Estimated by a model fitted to DFT

I4/mmm MoSi2(101) on Cmcm Pd3S(001)
functional: surrogate r2SCAN+rVV10
work of separation: 3.08 J/m²

hexagonal ZnO(11-20)/cubic CuCl(110) stack
functional: surrogate r2SCAN+rVV10
work of separation: 0.59 J/m²

cubic TiW(111) [bcc (111)]/rhombohedral YOF(0001) stack
functional: surrogate r2SCAN+rVV10
remark: this method failed a lab check: work of separation
work of separation: 1.19 J/m²

Pa-3 MgSe2(110) on Fm-3m CdF2(110)
functional: surrogate r2SCAN+rVV10
work of separation: 1.32 J/m²

hexagonal Ti3Al(0001)/tetragonal MnAl(001) stack
functional: surrogate r2SCAN+rVV10
work of separation: 4 J/m²

Tl(0001) on WO3(001) (monoclinic tungsten trioxide structure)
functional: surrogate r2SCAN+rVV10
remark: this method failed a lab check: a work of adhesion's change between two substrates
work of separation: 0.67 J/m²

orthorhombic ZrPtGe(100)/tetragonal Sr4P2O(001) stack
functional: surrogate r2SCAN+rVV10
remark: this method failed a lab check: work of separation
work of separation: 1.84 J/m²

monoclinic Ba3P14(010)/orthorhombic MgGeN2(100) stack
functional: surrogate r2SCAN+rVV10
work of separation: 1.03 J/m²

hexagonal ScB2(10-11)/tetragonal Nb5Se4(110) stack
functional: surrogate r2SCAN+rVV10
work of separation: 1.76 J/m²

cubic YbHg(100)/orthorhombic LaRh(010) stack
functional: surrogate r2SCAN+rVV10
work of separation: 1.72 J/m²

tetragonal NdOCl(001)/hexagonal CuScO2(11-20) stack
functional: surrogate r2SCAN+rVV10
work of separation: 0.54 J/m²

trigonal Pd3P2S8(0001)/cubic Li2Te(111) stack
functional: surrogate r2SCAN+rVV10
work of separation: 0.13 J/m²

cubic Dy2O3(110)/cubic K2Pt(110) stack
functional: surrogate r2SCAN+rVV10
work of separation: 0.96 J/m²

Pt(001) on Ti-ended CaTiO3(010) (orthorhombic perovskite structure)
functional: surrogate r2SCAN+rVV10
remark: this method failed a lab check: a work of adhesion's change between two substrates
work of separation: 1.38 J/m²

Ca(111) bonded to SrMoO3(110) (cubic perovskite type)
functional: surrogate r2SCAN+rVV10
remark: this method has passed no lab check, and failed one on pairs that react
work of separation: 1.86 J/m²

Pm-3m TmIn3(110) on P6/mmm YSi2(10-11)
functional: surrogate r2SCAN+rVV10
work of separation: 1.59 J/m²